Surrogate-model predictions

Within ML-predicted r2SCAN+rVV10, I4/mcm Fe2B(211) on Pmmn Cu3Sn(100) is found to have an ideal work of separation of 3.07 J m-2.

Within ML-predicted r2SCAN+rVV10, Cs2SnCl6(100) [Fm-3m] with a TmIn3(100) [Pm-3m] overlayer (remark: this method failed a lab check: work of separation) is found to have an ideal work of separation of 0.32 J m-2.

Within ML-predicted r2SCAN+rVV10, Ba4Sb2O(001) [I4/mmm] with an AlTi4N3(0001) [P63/mmc] overlayer (remark: this method failed a lab check: work of separation) is found to have an ideal work of separation of 1.52 J m-2.

Within ML-predicted r2SCAN+rVV10, Ca3SiO(001) [Pnma] with a CaF2(110) [Fm-3m] overlayer is found to have an ideal work of separation of 1.26 J m-2.

I4/mmm Y2BiO2(101) on Cmcm CaAg(010) was studied in ML-predicted r2SCAN+rVV10, where its ideal work of separation equals 1.24 J m-2.

Within ML-predicted r2SCAN+rVV10, InS(010) [Pnnm] with a HfW2(111) [Fd-3m] overlayer (remark: this method failed a lab check: work of separation) is found to have an ideal work of separation of 3.62 J m-2.

Within ML-predicted r2SCAN+rVV10, K3Sb(0001) [P63/mmc] with a Ti2AlN(0001) [P63/mmc] overlayer (remark: this method failed a lab check: work of separation) is found to have an ideal work of separation of 0.84 J m-2.

Within ML-predicted r2SCAN+rVV10, MgCu2(111) [Fd-3m] with a PrMg(111) [Pm-3m] overlayer is found to have an ideal work of separation of 2.32 J m-2.

Cu6Sn5(001) [C2/c] with a NbIr(110) [P4/mmm] overlayer was studied in ML-predicted r2SCAN+rVV10, where its ideal work of separation equals 3.26 J m-2.

Im-3m Nb(100) on Fm-3m TbAs(100) was studied in ML-predicted r2SCAN+rVV10, where its ideal work of separation equals 2.4 J m-2.

Cs2PtCl6(111) [Fm-3m] with a BeS(111)B [F-43m] overlayer was studied in ML-predicted r2SCAN+rVV10, where its ideal work of separation equals 0.39 J m-2.

Within ML-predicted r2SCAN+rVV10, P63/mmc Ti(0001) on Fd-3m MgRh2O4(111) (remark: this method failed a lab check: work of separation) is found to have an ideal work of separation of 4.84 J m-2.